O36TiY17Zr6 (P1, no. 1) by ML-DFT (r2SCAN) -> bulk modulus B0 153 GPa
amorphous GeO2 on 4H-SiC by ML-r²SCAN with hybrid band edges (remark: a learned potential made the glass; this method failed a lab check) -> CBO (insulator relative to the semiconductor) 0.08 eV